Cu(111) on BeO(11−20) (wurtzite structure) by ML-r2SCAN+rVV10 with HSE06 band edges -> barrier height Φ_Bn 5.2 eV
TiS₂ contact to 1L GeSe by ML-r2SCAN+rVV10 with HSE06 band edges (remark: this method failed a lab check) -> barrier height Φ_Bn 1.8 eV